{"formula": "La3Mg4In4", "sg": "Immm", "xc": "ML-DFT-r2SCAN", "electronic density of states at the Fermi level N(EF) [per eV per atom]": 0.326}